Neural-network predictions for materials that may not exist (not first-principles results):

Calculations on a (021)-oriented surface of Ca4In3Ga4AgPo8Te5 [C222] with ML-DFT (r2SCAN) yield a surface energy of 0.32 J/m². With ML-DFT (r2SCAN), we obtain for a (010)-oriented surface of Y2Ru3Ga9 [Cmcm] a surface energy of 1.42 J/m².